Estimated by a model fitted to DFT

zinc-blende ZnTe, diffusion of the Si_Zn-V_Zn complex, charge state -2 by estimated HSE06 -> migration barrier 1.63 eV